Learned estimates of DFT results for materials that may not exist

ML-r2SCAN predicts that the (01-11) surface of Ba2Pd [P-3m1] has an electron work function of 2.35 eV.

ML-r2SCAN gives a (112)-oriented TaYP surface [Pnma, #62] an electron work function of 3.47 eV.